Crystal; Symmetry; Method; Mean interband ε2 from 800 to 2500 nm
Mn3Ni9Ga4; P4/mmm; ML-DFT (r2SCAN); 26
Mn6NiRh; P4/mmm; ML-DFT (r2SCAN); 27
CaV3Ni2; Cmmm; ML-DFT (r2SCAN); 38
MgZr2Ir2; P4/mbm; ML-DFT (r2SCAN); 32
PbAuSc; P63/mmc; ML-DFT (r2SCAN); 36
GdIn5NiP2Pd16; P31m; ML-DFT (r2SCAN); 42
GaZn2Pt3; Cmmm; ML-DFT (r2SCAN); 15
In3Ba4; R-3m; ML-DFT (r2SCAN); 29
VScCAs; P63mc; ML-DFT (r2SCAN); 25
V2Rh3In; P4/mmm; ML-DFT (r2SCAN); 48
Sn4Ga5Te2; C2/m; ML-DFT (r2SCAN); 50
Zn3VSr2; Pmm2; ML-DFT (r2SCAN); 35
Y3Ni4P4; Immm; ML-DFT (r2SCAN); 24
AgPd3Ca2S4; P-4m2; ML-DFT (r2SCAN); 13
Bi24InCr2Te4S27; Pnma; ML-r2SCAN+rVV10; 9
Ag3Ni2In3; P-62m; ML-DFT (r2SCAN); 34
Pd2AgSn; Pnma; ML-DFT (r2SCAN); 34
Sr3Fe3CoSi3Pd2; Cmcm; ML-DFT (r2SCAN); 28
MgInPt2Cu2Al2; P-4m2; ML-DFT (r2SCAN); 19
FePtGa2; Cmcm; ML-DFT (r2SCAN); 32
ZnGa6RhSr2; C2/m; ML-DFT (r2SCAN); 41
In4Si16Ge8Ru9Rh3; P3; ML-DFT (r2SCAN); 16
ZrAgAsPAu; P21/m; ML-r2SCAN+rVV10; 23
Cu2RhY; Cmcm; ML-DFT (r2SCAN); 34